* MgZn2O3 in Imm2, Yb on Mg's site, in the growth that favours it most: ML-r²SCAN with HSE06 band edges (remark: further charges may be stable) formation energy with the Fermi level at midgap 0.22 eV
* CaZnB2O5 in P21/c, Ru substitutional on B (Ru_B), in the growth limit that most favours this defect: ML-r²SCAN with HSE06 band edges (remark: further charges may be stable) formation energy with the Fermi level at midgap 2.54 eV
* Mg2TeSe in Cm, N substitutional on Te (N_Te), in the growth limit that most favours this defect: ML-r²SCAN+rVV10 with HSE06 band edges (remark: further charges may be stable) formation energy with the Fermi level at midgap 1.45 eV
* Ga4SnO7 in Pmn21, interstitial H: an ML model of the study of a defect (r²SCAN, against HSE06's band edges) (remark: further charges may be stable) ΔE_f of the defect at midgap under optimal growth conditions for its formation 0.46 eV
* Cu7GaAl6O14 in P63/m, Te substitutional on O (Te_O): an ML model of the study of a defect (r²SCAN, against HSE06's band edges, with one trapped carrier's self-interaction removed) (remark: further charges may be stable) ΔE_f of the defect at midgap under optimal growth conditions for its formation 5.62 eV
* CaSrAg2Te2F2 in P4mm, S substitutional on Te (S_Te), in the growth limit that most favours this defect: ML-r²SCAN with HSE06 band edges (remark: further charges may be stable) formation energy with the Fermi level at midgap 0.36 eV
* Mg3SiPN5 in P21, Si monovacancy (V_Si), in the growth limit that most favours this defect: ML-r²SCAN with HSE06 band edges (remark: further charges may be stable) formation energy with the Fermi level at midgap 6.77 eV
* hafnium dioxide in P21/c, Br substitutional on O (Br_O), in the growth limit that most favours this defect: ML-r²SCAN with HSE06 band edges (remark: further charges may be stable) formation energy with the Fermi level at midgap 1.44 eV